# Output of a DFT surrogate for possibly hypothetical materials

Mn4Co8Ru2Ge4Bi5 [Cmmm]
functional: ML-r²SCAN
shear modulus: 48.1 GPa

ytterbium iridium germanide (Yb$_2$IrGe$_2$) [No. 12]
functional: ML-r²SCAN
shear modulus: 45.7 GPa

Rb$_2$O$_2$·8H$_2$O [No. 15]
functional: ML-r2SCAN+rVV10
shear modulus: 9.5 GPa

MgNi3Ga2 [P-3m1]
functional: ML-r²SCAN
shear modulus: 51 GPa